Surrogate-model predictions

zinc-blende ZnTe, Br(i) migration, charge state +3 by ML-predicted DFT (r2SCAN) -> migration barrier 0.93 eV
ZnSe (F-43m), Ta migration by the interstitial mechanism, zinc-blende, charge +4 by ML-estimated DFT (r2SCAN) -> migration barrier 1.5 eV
ZrSiO4 (I41/amd), S migration by the vacancy mechanism, zircon-type, on O's site, paired with a vacancy of O, charge 0 by surrogate hybrid DFT (HSE06) -> migration barrier 4.15 eV
zinc-blende ZnS, Ru(i) migration, charge state +2 by estimated DFT (r2SCAN) -> migration barrier 1.23 eV
diamond-cubic elemental silicon, N(i) migration, charge state 0 by surrogate DFT (r2SCAN) -> migration barrier 1.04 eV
zinc-blende boron monoarsenide, Pt(i) migration, charge state +2 by ML-predicted hybrid DFT (HSE06) -> migration barrier 1.79 eV
zinc-blende cadmium(II) telluride, Sn(i) migration, charge state +4 by ML-predicted DFT (r2SCAN) -> migration barrier 1.29 eV
cuprite red copper oxide, B(i) migration, charge state -1 by surrogate DFT (r2SCAN) -> migration barrier 1.15 eV
diamond-cubic germanium, Hf(i) migration, charge state +1 by estimated DFT (r2SCAN) -> migration barrier 1.86 eV
wurtzite beryllium monoxide, Fe(i) migration, charge state +2 by surrogate DFT (r2SCAN) -> migration barrier 1.7 eV
wurtzite gallium mononitride, Cr(i) migration, charge state +1 by ML-hybrid DFT (HSE06) -> migration barrier 1.42 eV
4H-carborundum, I(i) migration, charge state -1 by ML-DFT (r2SCAN) -> migration barrier 1.33 eV
monoclinic zirconium(IV) oxide, Na(i) migration, charge state +1 by estimated hybrid DFT (HSE06) -> migration barrier 1.99 eV
hexagonal lanthanum sesquioxide, Ba(i) migration, charge state +2 by ML-estimated hybrid DFT (HSE06) -> migration barrier 1.2 eV
polar orthorhombic hafnium(IV) oxide, Fe(i) migration, charge state +1 by surrogate hybrid DFT (HSE06) -> migration barrier 2.27 eV
NiSi (Pnma), Te migration by the vacancy mechanism, orthorhombic, on Ni's site, paired with a vacancy of Ni by estimated DFT (r2SCAN) -> migration barrier 2.5 eV
diamond-cubic carbon, Ru(i) migration, charge state +1 by surrogate hybrid DFT (HSE06) -> migration barrier 2.06 eV
rock-salt tantalum(IV) carbide, Ta-vacancy-assisted migration of Ta-site Si by estimated DFT (r2SCAN) -> migration barrier 4.64 eV
zinc-blende gallium monophosphide, P-vacancy-assisted migration of P-site Se, charge state +2 by ML-DFT (r2SCAN) -> migration barrier 2.78 eV
α-quartz germanium(IV) oxide, Sb(i) migration, charge state -1 by ML-hybrid DFT (HSE06) -> migration barrier 1.23 eV
GaAs (F-43m), Mg migration by the interstitial mechanism, zinc-blende, charge 0 by ML-hybrid DFT (HSE06) -> migration barrier 1.1 eV
rock-salt magnesium monoxide, O-vacancy-assisted migration of O-site Te, charge state +2 by surrogate DFT (r2SCAN) -> migration barrier 3.37 eV
rhombohedral yttrium oxide fluoride, Si(i) migration, charge state +4 by surrogate hybrid DFT (HSE06) -> migration barrier 2.03 eV
rutile tin(IV) oxide, As(i) migration, charge state +1 by surrogate DFT (r2SCAN) -> migration barrier 0.72 eV